Estimates for ideal, clean interfaces

Within ML-predicted r2SCAN+rVV10, Ta(110) on top of LiNbO3(11−20) (lithium niobate structure) (remark: this method failed a lab check: a work of adhesion's change between two substrates) is found to have an ideal work of separation of 2.63 J/m^2.

Within ML-predicted r2SCAN+rVV10, Y(0001) on top of C-terminated Ti3AlC(001) (antiperovskite structure) (remark: this method has passed no lab check, and failed one on pairs that react) is found to have an ideal work of separation of 2.61 J/m^2.

Within ML-predicted r2SCAN+rVV10, cubic Ba3SnO(110) with an orthorhombic Pd2B(101) overlayer is found to have an ideal work of separation of 1.45 J/m^2.

orthorhombic TlF(100) with a monoclinic ZrSe3(001) overlayer was studied in ML-predicted r2SCAN+rVV10, where its ideal work of separation equals 0.29 J/m^2.

cubic Na(100) with a cubic InTe(110) overlayer was studied in ML-predicted r2SCAN+rVV10, where its ideal work of separation equals 1.12 J/m^2.

orthorhombic Sr2Nb2O7(010) with a hexagonal SrAg5(0001) overlayer was studied in ML-predicted r2SCAN+rVV10 (remark: this method failed a lab check: work of separation), where its ideal work of separation equals 0.83 J/m^2.

Within ML-predicted r2SCAN+rVV10, cubic Fe(110) with a tetragonal W5Si3(101) overlayer is found to have an ideal work of separation of 4.8 J/m^2.

Cu(111) on top of Sn-terminated Ti2SnC(0001) (211 MAX structure) was studied in ML-predicted r2SCAN+rVV10 (remark: this method has passed no lab check, and failed one on pairs that react), where its ideal work of separation equals 2.4 J/m^2.

tetragonal Ti2N(111) with a cubic Na(110) overlayer was studied in ML-predicted r2SCAN+rVV10, where its ideal work of separation equals 1.09 J/m^2.

orthorhombic Nb5B6(010) with an orthorhombic HfSi(001) overlayer was studied in ML-predicted r2SCAN+rVV10, where its ideal work of separation equals 3.9 J/m^2.

cubic ZrN(100) with a cubic ScPt(110) overlayer was studied in ML-predicted r2SCAN+rVV10, where its ideal work of separation equals 2.48 J/m^2.

Within ML-predicted r2SCAN+rVV10, monoclinic Nb2O5(100) with a hexagonal MoC(10-10) overlayer (remark: this method failed a lab check: work of separation) is found to have an ideal work of separation of 1.33 J/m^2.